## Zn$_2$Al$_2$La$_3$Ge$_4$ (space group Immm), paired Ge-on-Al and Al-on-Ge antisites, charge: 0
ML-r2SCAN results
E$_f$ (close antisite pair): 0.73 eV

## Mn$_3$BaS$_4$ (space group R-3m)
ML-r2SCAN results
valence-band hole effective mass: 1.07 m_e

## two-layer La$_2$GeI$_2$ (bulk space group 166)
ML-r2SCAN+rVV10 results
remark: this method failed a lab check
separation energy per unit area: 0.197 J m⁻²

## Ag$_2$GeO$_3$(001) on top of trigonal SiO$_2$(01-11), coincidence cell 2
ML-r2SCAN+rVV10 with HSE06 band edges results
hole barrier from the film into the substrate: 2.65 eV

## amorphous Cr85Mg15 oxide
ML-r2SCAN+rVV10 results
remark: a learned potential made the glass
formation energy per atom: -2.15 eV/atom

## Ga$_3$Li$_3$K$_2$HSBr$_{10}$ (space group P2$_1$/m)
ML-r2SCAN+rVV10 results
valence-band hole effective mass: 7.2 m_e

## IrSb on amorphous SiO2
ML-r2SCAN results
remark: a learned potential made the glass
work of separation W$_{sep}$ without relaxation: 0.04 J m⁻²

## a-As$_{38}$Ge$_{16}$S$_{17}$Se$_{29}$
ML-r2SCAN+D3 results
remark: a learned potential made the glass
formation energy per atom: -0.07 eV/atom